ML estimates:

amorphous Al70Ge17As13 oxide
functional: ML-r2SCAN with HSE06's shift
remark: a learned potential made the glass; this method failed a lab check
predicted Tauc gap: 4.7 eV

amorphous Ta23Te50S27
functional: ML-r2SCAN with HSE06's shift
remark: a learned potential made the glass; this method failed a lab check
predicted Tauc gap: 1.2 eV

Hf-Ti-Y-Al-O glass (cation ratio Hf:Ti:Y:Al = 64:13:12:11)
functional: ML-r2SCAN with HSE06's shift
remark: a learned potential made the glass; this method failed a lab check
predicted Tauc gap: 4.4 eV

Hf-Si-La-Al-O glass (cation ratio Hf:Si:La:Al = 51:40:5:4)
functional: ML-r2SCAN with HSE06's shift
remark: a learned potential made the glass; this method failed a lab check
predicted Tauc gap: 5.9 eV

Ge/W-doped ZnO glass (16 cation % Ge and 6 cation % W)
functional: ML-r2SCAN with HSE06's shift
remark: a learned potential made the glass; this method failed a lab check
predicted Tauc gap: 3.0 eV

amorphous Si52Se48 oxide
functional: ML-r2SCAN with HSE06's shift
remark: a learned potential made the glass; this method failed a lab check
predicted Tauc gap: 4.8 eV

Ti29.2Hf7.3O44.4N19 glass
functional: ML-r2SCAN with HSE06's shift
remark: a learned potential made the glass; this method failed a lab check
predicted Tauc gap: 3.2 eV

Hf-Sc-Mg-O glass (cation ratio Hf:Sc:Mg = 70:17:13)
functional: ML-r2SCAN with HSE06's shift
remark: a learned potential made the glass; this method failed a lab check
predicted Tauc gap: 5.5 eV

La-Hf-B-O glass (cation ratio La:Hf:B = 61:26:13)
functional: ML-r2SCAN with HSE06's shift
remark: a learned potential made the glass; this method failed a lab check
predicted Tauc gap: 5.4 eV

W-Zr-Si-O glass (cation ratio W:Zr:Si = 73:18:9)
functional: ML-r2SCAN with HSE06's shift
remark: a learned potential made the glass; this method failed a lab check
predicted Tauc gap: 4.1 eV

Al-Hf-Y-O glass (cation ratio Al:Hf:Y = 44:37:19)
functional: ML-r2SCAN with HSE06's shift
remark: a learned potential made the glass; this method failed a lab check
predicted Tauc gap: 5.8 eV

(Si0.59Hf0.41)O2 glass
functional: ML-r2SCAN with HSE06's shift
remark: a learned potential made the glass; this method failed a lab check
predicted Tauc gap: 6.1 eV